Estimates, from a fitted model

# ML-estimated elastic constant c11 [GPa]; ML-estimated θ_D [K]
K2GeBr2F16 | 25.7, 208
Cu2NF (I4_1/amd, No. 141) | 121, 280
CuNi4 | 249, 439
ZnIF (P4/nmm, No. 129) | 55, 180
Sr3Mn3P5Br6O20 | 93, 310
ScO | 381, 666
Al0.9088Ni2.9197Ir0.0295Pd0.142 (Fm-3m, No. 225) | 225, 457
Ni0.9977Au0.0023 (Fm-3m, No. 225) | 255, 466